Machine-learning estimates for materials that may not exist (not first-principles results)

Task: estimate the ML-r2SCAN with hybrid band edges result for amorphous Sr0.6La0.4O1.2/monolayer MoS2 (remark: a learned potential made the glass; this method failed a lab check).
Answer: conduction band offset (CBO, barrier for electrons) 3.27 eV

Q: What does ML-r2SCAN+rVV10 give for amorphous Si18.2Ta8.6Ca7.6O65.6 (remark: a learned potential made the glass)?
A: The density (d) is 4.03 g/cm^3.

Task: estimate the ML-r2SCAN+U result for SrNi2(PO4)2 in P-1.
Answer: predicted band gap 3.78 eV

Q: What does ML-r²SCAN give for the (10-11) Hf6 N1 surface in P-31m, trigonal?
A: The WF is 3.49 eV.